Surrogate-model predictions

Within surrogate r2SCAN+rVV10, TaC(100) [Fm3̄m] on top of CoPt(001) [P4/mmm] is found to have an interface separation energy of 3.51 J/m².
Within surrogate r2SCAN+rVV10, ScAl₃(111) [Pm3̄m] on top of WN(101̄0) [P6̄m2] is found to have an interface separation energy of 2.05 J/m².
Within surrogate r2SCAN+rVV10, RbF(100) [Fm3̄m] on top of InGaN₂(100) [Pmc2₁] [wurtzite (11-20)] is found to have an interface separation energy of 0.97 J/m².
TmAu(100) [Pm3̄m] on top of ErAs(100) [Fm3̄m] was studied in surrogate r2SCAN+rVV10, where its interface separation energy equals 2 J/m².
MgAu(100) [Pm3̄m] on top of ZrO₂(110) [P2₁/c] was studied in surrogate r2SCAN+rVV10 (remark: this method failed a lab check: work of separation), where its interface separation energy equals 1.42 J/m².
Sr₃GeO(100) [Pnma] on top of GdAlO₃(100) [Pnma] was studied in surrogate r2SCAN+rVV10, where its interface separation energy equals 0.9 J/m².
Cu₃Al(100) [Pmmn] on top of MgB₂(101̄0) [P6/mmm] was studied in surrogate r2SCAN+rVV10, where its interface separation energy equals 3.06 J/m².
Fm-3m TaC(100) on P3121 BeF2(01-11) was studied in surrogate r2SCAN+rVV10 (remark: this method failed a lab check: work of separation), where its interface separation energy equals 1.3 J/m².
Within surrogate r2SCAN+rVV10, InS(100) [Pnnm] on top of BaO(100) [Fm3̄m] is found to have an interface separation energy of 0.7 J/m².
Pt₂Ge₃(100) [Pnma] on top of VIr₃(110) [Pm3̄m] was studied in surrogate r2SCAN+rVV10, where its interface separation energy equals 4.23 J/m².
Within surrogate r2SCAN+rVV10, Fm-3m MgS(100) on Pm-3m BaSnO3(100) is found to have an interface separation energy of 0.95 J/m².
Cr(110) [Im3̄m] on top of Nb₂Se(100) [C2/m] was studied in surrogate r2SCAN+rVV10, where its interface separation energy equals 2.86 J/m².
InGaAs₂(001) [P4̄m2] [zincblende (100)] on top of PtP₂(100) [Pa3̄] was studied in surrogate r2SCAN+rVV10, where its interface separation energy equals 1.43 J/m².
W(110) [Im3̄m] on top of Te₃SeO₈(001) [P1̄] was studied in surrogate r2SCAN+rVV10 (remark: this method failed a lab check: work of separation), where its interface separation energy equals 2.09 J/m².
NbC(100) [Fm3̄m] on top of ScGe(111) [Cmcm] was studied in surrogate r2SCAN+rVV10, where its interface separation energy equals 2.05 J/m².
Within surrogate r2SCAN+rVV10, Co₂MnAl(111) [Fm3̄m] on top of Pd₂Ge(101̄0) [P6̄2m] is found to have an interface separation energy of 3.93 J/m².
Within surrogate r2SCAN+rVV10, Tm(0001) [P6₃/mmc] on top of NdGa₂(101̄1) [P6/mmm] is found to have an interface separation energy of 2.58 J/m².
Within surrogate r2SCAN+rVV10, Sn(101) [I4₁/amd] on top of LaSn₃(100) [Pm3̄m] is found to have an interface separation energy of 1.34 J/m².
P6/mmm LaGa2(10-11) on I-42d CdSnAs2(110) was studied in surrogate r2SCAN+rVV10 (remark: this method failed a lab check: work of separation), where its interface separation energy equals 1.41 J/m².
Within surrogate r2SCAN+rVV10, Co₂MnGe(100) [Fm3̄m] on top of LaRh(111) [Cmcm] is found to have an interface separation energy of 3.22 J/m².
Within surrogate r2SCAN+rVV10, Zr(0001) [P6₃/mmc] on top of NbPd₃(112) [I4/mmm] is found to have an interface separation energy of 4.18 J/m².
Ga(001) [Cmce] on top of HfRu(110) [Pm3̄m] was studied in surrogate r2SCAN+rVV10, where its interface separation energy equals 3.01 J/m².
TiW(110) [Fd3̄m] [bcc (110)] on top of YF₃(010) [Pnma] was studied in surrogate r2SCAN+rVV10 (remark: this method failed a lab check: work of separation), where its interface separation energy equals 0.97 J/m².
Pnma SrTa2O6(100) on P21/m ZrSe3(101) was studied in surrogate r2SCAN+rVV10, where its interface separation energy equals 0.41 J/m².
Within surrogate r2SCAN+rVV10, the W(110)–molybdenum disilicide-type MoSi₂(001) interface (remark: this method has passed no lab check, and failed one on pairs that react) is found to have a work of interfacial separation per unit area of 4.83 J/m².
Within surrogate r2SCAN+rVV10, Au(111) on WO2(111) (tugarinovite structure) (remark: this method has passed no lab check, and failed one on pairs that react) is found to have a work of interfacial separation per unit area of 1.34 J/m².
Ba₂NF(0001) [R3̄m] on top of GdNbO₄(010) [C2/c] was studied in surrogate r2SCAN+rVV10, where its interface separation energy equals 1.15 J/m².
YSb(100) [Fm3̄m] on top of V₂O₅(001) [P2₁/m] was studied in surrogate r2SCAN+rVV10 (remark: this method failed a lab check: work of separation), where its interface separation energy equals 1.12 J/m².
Within surrogate r2SCAN+rVV10, CoGe(001) [C2/m] on top of PdAs₂(100) [Pa3̄] is found to have an interface separation energy of 2.54 J/m².
RuAl(100) [Pm3̄m] on top of RbSmS₂(0001) [R3̄m] was studied in surrogate r2SCAN+rVV10 (remark: this method failed a lab check: work of separation), where its interface separation energy equals 0.63 J/m².
Within surrogate r2SCAN+rVV10, RbErS₂(101̄4) [R3̄m] on top of RbTmO₂(101̄4) [R3̄m] is found to have an interface separation energy of 0.7 J/m².
LaCu₂(101̄1) [P6/mmm] on top of MnPt(001) [P4/mmm] was studied in surrogate r2SCAN+rVV10, where its interface separation energy equals 2.9 J/m².